1. CaLaGa3S7 (space group Cmm2): ML-r2SCAN shifted to the HSE06 gap predicted absorption threshold measured from the band-gap energy 0.274 eV